Surrogate-model predictions

At the estimated r2SCAN+rVV10 level, an orthorhombic Ag3Sn(001)/rutile RuO2(110) stack shows a W_sep of 1.45 J m-2.